At the ML-DFT-r2SCAN level, Sc3Zn2In9Ir21 [C2/m] shows an interband ε2 (1 eV) of 45.6.

According to ML-r²SCAN+U, monoclinic Mg2 Mn3 Ni2 O12 Sb1 [P21/m] has an elastic constant (C33) of 255 GPa.

At the ML-r²SCAN+rVV10 level, the Pt(111)/GeO2(101) (rutile structure) interface (remark: this method failed a lab check) shows a contact angle of 111 degrees.

According to ML-DFT-r2SCAN, monoclinic Ag1 Pd2 Pt4 [C2/m] has an interband ε2 (1 eV) of 68.